compound & space group & case & theory & remark & result \\
\hline
cubic LaB$_6$ (111) grown on orthorhombic RbO (001) & - & - & ML-r2SCAN+rVV10 & this method failed a lab check & work per unit area to separate the interface into two free surfaces 0.4 J/m2 \\
In17MnAu5HfO36 & Cm & - & ML-HSE06 & - & predicted band-gap energy 1.4 eV \\
Li$_3$MgOF$_3$ & No. 123 & - & ML-r2SCAN+rVV10 & - & K$_0$ 102 GPa \\
NbZn$_3$H & No. 139 & - & ML-HSE06 & - & predicted band-gap energy 0.0 eV \\
BaLaAgSe$_3$(013) surface & No. 62 & - & ML-r2SCAN+rVV10 & - & surface energy γ 0.7 J/m2 \\
Pnma PtSi(100) on I4/mmm Bi2O2Se(112) & - & - & ML-r2SCAN+rVV10 with HSE06 band edges & this method failed a lab check & electron injection barrier -0.5 eV \\
Tm3GaO6 & R-3 & - & ML-r2SCAN0 & without LO-TO splitting & maximum zone-center phonon frequency (no LO-TO splitting) 667 cm⁻¹ \\
KGaO$_2$ & No. 166 & oxygen vacancy defect & ML-HSE06 & further charges may be stable & (+/0) level relative to the valence band maximum 3.5 eV \\
BeTa6N4 & Cmcm & neutral N vacancy, N-rich & ML-r²SCAN & - & formation energy E$_f$ 2.1 eV \\
Hf3SnO8 & Amm2 & - & ML-HSE06 & - & optical permittivity ε$_{opt}$ 4.1 \\
Ba4Ga12Si3C18 & P1 & Ga migration by the vacancy mechanism, charge: 3, path: the easiest & ML-r2SCAN on a learned potential's paths & - & E$_m$ 1.4 eV \\
Au2GeMoO6 & P-4 & - & ML-r²SCAN & - & average linear thermal expansivity at T = 300 K 10 ×10⁻⁶ K⁻¹ \\
orthorhombic IrSi (101) contact on monoclinic B$_4$C (010) & - & - & ML-r2SCAN+rVV10 with HSE06 band edges & this method failed a lab check & electron injection barrier 2.5 eV \\
PdCoO$_2$ (01$\bar{1}$1) (delafossite structure) with a Na (110) overlayer & - & - & ML-r2SCAN+rVV10 & this method failed a lab check & reversible work per unit area to separate the interface into two free surfaces 1.9 J/m2 \\
HfO$_2$ (111) (baddeleyite structure) with a Pd (111) overlayer & - & - & ML-r2SCAN+rVV10 & this method failed a lab check & reversible work per unit area to separate the interface into two free surfaces 1.3 J/m2 \\
a-Ti$_{21.3}$Si$_{15.5}$O$_{42.3}$N$_{20.9}$ & - & - & ML-r²SCAN & a learned potential made the glass & E$_{form}$ -2.3 eV/atom \\